Ba$_3$MgHf$_6$Ta$_2$O$_{21}$ (#193) by ML-HSE06 -> predicted band gap E$_g$ 5.64 eV
Ca2LaNbO6 (Pc), W on Nb's site by ML-HSE06 (remark: further charges may be stable) -> (+/0) thermodynamic transition level above the valence band edge 3.91 eV
hexagonal TaB$_2$(10$\bar{1}$1) contact on orthorhombic LaLuO$_3$(100) by ML-r²SCAN+rVV10 with HSE06 band edges (remark: this method failed a lab check) -> n-type barrier height 2.82 eV
film of tetragonal NbGa$_3$(101) on cubic Ag(111) by ML-r²SCAN+rVV10 (remark: this method failed a lab check) -> work of separation 2.30 J/m^2
amorphous Sb87Mg13 oxynitride with 32% N by an ML model of a learned potential -> mass density (ρ) 5.04 g/cm3
Au$_4$WO$_5$ (#79) by ML-r²SCAN+U -> shear modulus 22.0 GPa
2L-CrTeBr by ML-r²SCAN+rVV10 (remark: this method failed a lab check) -> work of separation 0.248 J/m^2
trigonal PtS$_2$(0001)/tetragonal InGaP$_2$(100) [zincblende (110)] interface by ML-r²SCAN+rVV10 with HSE06 band edges -> barrier height for holes going from the film to the substrate -0.24 eV